| Formula | Symmetry | Case | Functional | Remark | Result |
|---|---|---|---|---|---|
| Na2TiO3 | C2/m | - | ML-r2SCAN | - | mh* 3.3 m_0 |
| Ag2ZnSiTe2S2 | Fmm2 | - | ML-r²SCAN+rVV10 | - | mh* 0.52 m_0 |
| half-Heusler LiAlGe | - | 300 K | ML-r2SCAN | - | lattice thermal conductivity without isotope scattering 20.0 W/(m·K) |
| SbPO4 (antimony phosphate) | P2_1/m | - | ML-r²SCAN+rVV10 | - | E_f -2.05 eV/atom |
| Gd2Ru3Al | P6_3/mmc | - | ML-r2SCAN | - | modulus of rigidity (G) 41.0 GPa |
| Au2Se5 bilayer | - | - | ML-r²SCAN+rVV10 | this method failed a lab check | work of separation W_sep 0.336 J m⁻² |
| Zn4BeS5(210) surface | I-4 | from the bulk band edges | ML-HSE06 | - | ionisation energy 6.80 eV |
| BaTiO3 (barium titanate) | R3m | As_O defect, at the chemical potential limit most favorable to the defect | ML-r²SCAN with HSE06 band edges | further charges may be stable | formation energy for EF in the middle of the band gap 3.05 eV |
| glassy Ta0.85Y0.15OxNy (N/(N+O) = 0.27) | - | - | ML-HSE06 | a learned potential made the glass | predicted electronic band gap taking tail states into account 3.43 eV |
| amorphous Mg45Si43Ti12 oxynitride with 15% N | - | - | ML-r²SCAN+rVV10 | a learned potential made the glass | formation energy -2.73 eV/atom |
| NiAl(110) on monazite-type LaPO4(001) | - | - | ML-r²SCAN+rVV10 | this method failed a lab check | W_sep 0.72 J m⁻² |
| MnPS3 bilayer | - | - | ML-r²SCAN+rVV10 | this method failed a lab check | work of separation W_sep 0.247 J m⁻² |